Approximate values: calculated results with some random noise added.

[approximate r2SCAN (VASP, relaxed, k points: 3)] The energy change on segregation from the bulk for B for Ge in the film (site 5, with 2 Ti, 2 Ge and 2 Si as neighbours) at a contact of amorphous Ti0.50(Si,Ge)0.50 on Si0.5Ge0.5, wide sample 9 is 0.2 eV.
For O-vacancy-assisted migration of O-site Cl in tetragonal SnO (P4/nmm, q = +1), the energy barrier for migration within the (0 0 1) plane at the approximate DFT (r2SCAN) level of theory is 1.5 eV.
If you need the dopant energy at the interface relative to that in bulk Si0.5Ge0.5 for carbon occupying Ge or Si lattice sites at the interface of Si0.5Ge0.5 on (001)-oriented silicon (1.69×10¹⁴ atoms/cm²) (remark: the alloy is an ordered stand-in), approximate DFT (r2SCAN) gives about -0.19 eV.
According to approximate hybrid DFT (HSE06), the (2+/1−) CTL above the VBM for the N-Si pair (N_O–Si_Zr) in monoclinic ZrO2 (P21/c) equals 2.07 eV.
